Machine-learning estimates, not calculations

## sapphire (Al2O3), Ti–Li complex (Ti_Al–Li_Al)
surrogate HSE06 results
remark: shallow levels aren't counted
ε(+/0) − E_v: 0.82 eV

## zinc-blende ZnS, Na–Li complex (Na_Zn–Li_Zn)
ML-HSE06 results
remark: shallow levels aren't counted
ε(-/2-) − E_v: 0.47 eV

## 4H-SiC (P63mc), Cl on C's site next to F on C's site
ML-HSE06 results
remark: shallow levels aren't counted
ε(+/0) − E_v: 2.46 eV

## monoclinic ZrO2 (P21/c), Cd on Zr's site next to Mg on Zr's site
surrogate HSE06 results
remark: shallow levels aren't counted
ε(-/2-) − E_v: 1.41 eV